These calculated values have been blurred a little, so none is exact

diamond cubic Si (space group Fd-3m), Ge on Si's site next to Zn on Si's site / approximate HSE06 / depth of the 0/-1 level below the CBM: 0.86 eV
4H-silicon carbide, defect pair of a B substitutional on Si and a vanadium substitutional on Si / approximate HSE06 / transition level above valence band (-1/-2): 2.27 eV
monoclinic ZrO2, N_O substitutional defect with a single Mg atom replacing Zr as its nearest neighbour / approximate HSE06 (remark: the host may rearrange around N_O(+3)) / complex binding energy for total charge +1: 2.49 eV
HfZrO4 (space group Pc), complex of a La_Zr substitution and a Ta_Hf substitution, an ordered alloy / approximate HSE06 / energy gain upon La_Zr(-1) + Ta_Hf(0) → La_Zr–Ta_Hf(-1): 0.3 eV